Neural-network predictions for real and hypothetical materials (not calculations)

ML-DFT-r2SCAN run on Ba1 Fe1 I1 O6 (No. 163) finished: conduction-band effective mass = 4.7 mₑ
ML-DFT-r2SCAN run on barium magnesium nickel hydride BaMgNiH4 (No. 198) finished: conduction-band effective mass = 1.74 mₑ